{"formula": "amorphous Sc77Cr23 oxynitride with 49% N", "xc": "ML-r2SCAN+rVV10", "remark": "a learned potential made the glass", "mass density [g/cm3]": 4.1}
{"formula": "amorphous As7Se82Te11", "xc": "ML-r2SCAN+rVV10", "remark": "a learned potential made the glass", "mass density [g/cm3]": 4.4}
{"formula": "amorphous Si0.8B0.11Al0.09O1.761N0.093", "xc": "ML-r2SCAN+rVV10", "remark": "a learned potential made the glass", "mass density [g/cm3]": 2.2}
{"formula": "amorphous Si0.79Sr0.15Ba0.06O1.415N0.25", "xc": "ML-r2SCAN+rVV10", "remark": "a learned potential made the glass", "mass density [g/cm3]": 3.0}
{"formula": "amorphous 79.5HfO2-20.5Nb2O5 (mol%)", "xc": "ML-r2SCAN+rVV10", "remark": "a learned potential made the glass", "mass density [g/cm3]": 7.6}
{"formula": "amorphous 77.4SiO2-7.5B2O3-15.1ZrO2 (mol%)", "xc": "ML-r2SCAN+rVV10", "remark": "a learned potential made the glass", "mass density [g/cm3]": 2.5}
{"formula": "amorphous 89.5SnO2-6.1Ga2O3-4.4La2O3 (mol%)", "xc": "ML-r2SCAN+rVV10", "remark": "a learned potential made the glass", "mass density [g/cm3]": 6.4}
{"formula": "amorphous 75.4Ga2O3-24.6SnO2 (mol%)", "xc": "ML-r2SCAN+rVV10", "remark": "a learned potential made the glass", "mass density [g/cm3]": 5.5}
{"formula": "amorphous Sc0.5B0.28Hf0.22O0.644N0.644", "xc": "ML-r2SCAN+rVV10", "remark": "a learned potential made the glass", "mass density [g/cm3]": 5.1}
{"formula": "amorphous 34.2In2O3-51ZnO-14.8SiO2 (mol%)", "xc": "ML-r2SCAN+rVV10", "remark": "a learned potential made the glass", "mass density [g/cm3]": 6.0}
{"formula": "amorphous 36.5B2O3-43.8SiO2-9.5Al2O3-10.2CaO (mol%)", "xc": "ML-r2SCAN+rVV10", "remark": "a learned potential made the glass", "mass density [g/cm3]": 2.2}
{"formula": "amorphous As10S53Se37", "xc": "ML-r2SCAN+rVV10", "remark": "a learned potential made the glass", "mass density [g/cm3]": 3.1}
{"formula": "amorphous Ge30Se45Te25", "xc": "ML-r2SCAN+rVV10", "remark": "a learned potential made the glass", "mass density [g/cm3]": 4.6}
{"formula": "amorphous Ga8Ge21S71", "xc": "ML-r2SCAN+rVV10", "remark": "a learned potential made the glass", "mass density [g/cm3]": 2.7}
{"formula": "amorphous 39.9Al2O3-36.4HfO2-23.8TiO2 (mol%)", "xc": "ML-r2SCAN+rVV10", "remark": "a learned potential made the glass", "mass density [g/cm3]": 5.3}
{"formula": "amorphous 74.4SiO2-11.1B2O3-7.8BaO-6.7TiO2 (mol%)", "xc": "ML-r2SCAN+rVV10", "remark": "a learned potential made the glass", "mass density [g/cm3]": 2.5}